Machine-learning estimates, not calculations

Q: What does estimated HSE06 give for Cu on the Cd site paired with a Te interstitial in zinc-blende CdTe (remark: shallow levels aren't counted)?
A: The ε(0/-1) referenced to the valence band edge is 0.57 eV.

Q: What does surrogate HSE06 give for Ba replacing a Zr atom paired with Hf at a Zr site in monoclinic ZrO2 (remark: shallow levels aren't counted)?
A: The transition level above valence band (+2/+1) is 0.28 eV.

Task: estimate the ML-estimated HSE06 result for the first-neighbour pair formed by Cd substituting for Zn and Ag on the Zn sublattice in wurtzite ZnO (remark: shallow levels aren't counted).
Answer: +1/0 ionization level above the VBM 0.33 eV

Q: What does surrogate HSE06 give for one Li atom in an interstitial position and the Mn-on-La substitution on neighbouring sites in hexagonal La2O3 (remark: shallow levels aren't counted)?
A: The position of the 0/-1 level above the VBM is 3.77 eV.

Q: What does estimated HSE06 give for Y replacing a Ga atom beside Mn at a Ga site in wurtzite GaN (remark: shallow levels aren't counted)?
A: The E(+1/0) − E_VBM is 0.88 eV.

Task: estimate the surrogate HSE06 result for the Ga_Ge-Mn_i complex in rutile GeO2 (remark: shallow levels aren't counted).
Answer: +3/+2 level, VBM-referenced 0.89 eV

Task: estimate the ML-HSE06 result for In on Mo's site next to Mg on Mo's site in 2H-MoS2 (P63/mmc) (remark: shallow levels aren't counted).
Answer: location of ε(-2/-3) above the valence band edge 1.08 eV

Task: estimate the ML-HSE06 result for the Cl_N-Ti_Al complex in wurtzite AlN (P63mc) (remark: shallow levels aren't counted).
Answer: +1/0 thermodynamic level (from VBM) 5.1 eV

Q: What does estimated HSE06 give for W on Sr's site next to Y on Ti's site in tetragonal SrTiO3 (remark: shallow levels aren't counted)?
A: The 0/-1 level relative to the VBM is 3.31 eV.

Task: estimate the ML-estimated HSE06 result for Na on Ga's site next to S on O's site in InGaZnO4 (P2/m) (an ordered alloy) (remark: shallow levels aren't counted).
Answer: transition level above valence band (0/-2) 2.04 eV

Task: estimate the ML-estimated HSE06 result for a Ti_Zn substitution beside strontium in place of one zinc atom in zinc-blende ZnSe (remark: shallow levels aren't counted).
Answer: +2/+1 level relative to the VBM 1.03 eV

Q: What does ML-estimated HSE06 give for the nearest-neighbour configuration of Si at an interstitial site and one Zn atom in place of a host C atom in 3C-SiC (remark: shallow levels aren't counted)?
A: The +1/0 level, VBM-referenced is 1.12 eV.

Q: What does ML-predicted HSE06 give for one Mn atom in an interstitial position as a nearest neighbour of substitutional Sn on the Si site in Si-I (remark: shallow levels aren't counted)?
A: The thermodynamic charge transition level (+1/0) from the valence band is 1.03 eV.

Task: estimate the ML-HSE06 result for Li replacing a Sc atom paired with a N atom at an interstitial site in cubic Sc2O3 (Ia-3) (remark: shallow levels aren't counted).
Answer: (-1/-3) level measured from the valence band maximum 3.49 eV

Task: estimate the ML-estimated HSE06 result for Li on Si's site next to Nb on Zr's site in zircon (ZrSiO4) (remark: shallow levels aren't counted).
Answer: transition level above valence band (0/-1) 1.91 eV

Task: estimate the ML-estimated HSE06 result for Br on Sb's site next to Sc on Ga's site in zinc-blende GaSb (remark: shallow levels aren't counted).
Answer: +1/0 level relative to the VBM 0.41 eV

Q: What does ML-HSE06 give for the Na_Hf substitutional defect and substitutional Lu on the Hf site side by side in monoclinic HfO2 (remark: shallow levels aren't counted)?
A: The transition level above valence band (-2/-4) is 2.02 eV.

Task: estimate the ML-HSE06 result for Mn on Ga's site next to S on O's site in beta-Ga2O3 (C2/m) (remark: shallow levels aren't counted).
Answer: thermodynamic +5/+4 level above the valence band 0.55 eV

Task: estimate the surrogate HSE06 result for the first-neighbour pair formed by an interstitial C atom and Sc substituting for C in diamond (remark: shallow levels aren't counted).
Answer: position of the 0/-1 level above the VBM 2.94 eV

Task: estimate the surrogate HSE06 result for one Sr atom in place of a host Ge atom as a nearest neighbour of the H_i defect in diamond-cubic Ge (Fd-3m) (remark: shallow levels aren't counted).
Answer: 0/-1 level, VBM-referenced 0.29 eV

Q: What does surrogate HSE06 give for the first-neighbour pair formed by Al at a site normally held by Sn and Hf substituting for Sn in rutile SnO2 (remark: shallow levels aren't counted)?
A: The transition level above valence band (0/-1) is 0.87 eV.

Task: estimate the surrogate HSE06 result for Cu on Zn's site next to F on Te's site in ZnTe (F-43m) (remark: shallow levels aren't counted).
Answer: energy of the 0/-2 transition above the valence band top 1.93 eV

Task: estimate the ML-HSE06 result for a complex of Na at an interstitial site and Ga on the O sublattice at nearest-neighbour separation in alpha-Al2O3 (R-3c) (remark: shallow levels aren't counted).
Answer: transition level above valence band (-1/-3) 8.03 eV

Q: What does estimated HSE06 give for the Hf_Si-Li_Si complex in alpha-quartz SiO2 (remark: shallow levels aren't counted)?
A: The transition level above valence band (-2/-3) is 4.51 eV.